ML-r2SCAN meta-GGA predicts that LaAlO3 (space group R3) has an orientation-averaged linear expansion coefficient α(300 K) of 8.3 ×10⁻⁶ K⁻¹.

ML-r2SCAN meta-GGA predicts that an AuPb2/AlN(10-10) stack has an interfacial energy σ of 2.09 J/m2.